1. glassy Al–Si–Ca–O–N (15.3 at.% Al, 13.6 at.% Si, 13.6 at.% Ca, 44.2 at.% O and 13.2 at.% N): ML-r2SCAN with HSE06's shift (remark: a learned potential made the glass; this method failed a lab check) predicted E_Tauc 5.11 eV
2. monoclinic ZnWO4(010) grown on half-Heusler NbFeSb(110): ML-r2SCAN+rVV10 with HSE06 band edges barrier height for holes going from ZnWO4 to NbFeSb -3.28 eV
3. Ti2Ni (space group P-3m1, no. 164), V(Ti)^0 defect, titanium chemical potential at its upper limit: ML-GGA-PBEsol ΔE_f 2.13 eV
4. Rb3InAs2 (space group P-1, no. 2), As(i) defect: ML-HSE (remark: further charges may be stable) (0/−) defect level above the top of the valence band 0.61 eV
5. Ca2LaRuO6 (space group P-1, no. 2): ML-PBE0 static ε_r 24.9
6. potassium tetrafluoroberyllate (space group Fd-3m, no. 227): ML-HSE predicted bandgap 9.24 eV
7. glassy TaAsSe (atomic ratio Ta:As:Se = 23:10:67): ML-r2SCAN with HSE06's shift (remark: a learned potential made the glass; this method failed a lab check) predicted E_Tauc 1.70 eV
8. Fd-3m Gd2Sn2O7(110) on Fd-3m Ge(110): ML-r2SCAN+rVV10 with HSE06 band edges (remark: 4f levels left out) barrier height for holes going from Gd2Sn2O7 to Ge -3.27 eV
9. amorphous SiO2/HfO2 gate stack with 75% Eu–25% Nb oxide dipole layer: ML-r²SCAN (remark: a learned potential made the glass; this method failed a lab check; the HfO2 is largely crystalline) threshold voltage shift ΔV_th -0.315 V
10. SrScAgS3 (space group P21/m, no. 11): ML-r2SCAN+rVV10 effective mass of holes 0.85 m0
11. rhodium (space group Im-3m, no. 229), isolated Se impurity: ML-r²SCAN enthalpy of solution from the pure element 0.93 eV
12. hexagonal TaB2(10-12)/cubic In2O3(100): ML-r2SCAN+rVV10 with HSE06 band edges (remark: this method failed a lab check) barrier height Φ_Bn -0.39 eV